At the ML-r2SCAN+rVV10 with HSE06 band edges level, hexagonal BN (0001) on a CeO₂ (110) substrate shows a valence band offset E_v(film) − E_v(substrate) of 0.1 eV. According to ML-r2SCAN+rVV10 with HSE06 band edges, Bi₂Te₃ (0001) on a SrCN₂ (112̄0) substrate has a valence band offset E_v(film) − E_v(substrate) of -0.1 eV. At the ML-r2SCAN+rVV10 with HSE06 band edges level, CaF₂ (110) on a ScAl₃N₄ (010) [wurtzite (11-20)] substrate shows a valence band offset E_v(film) − E_v(substrate) of -4.3 eV. At the ML-r2SCAN+rVV10 with HSE06 band edges level, SnS (100) on a SrBi₂O₄ (100) substrate shows a valence band offset E_v(film) − E_v(substrate) of 1.3 eV.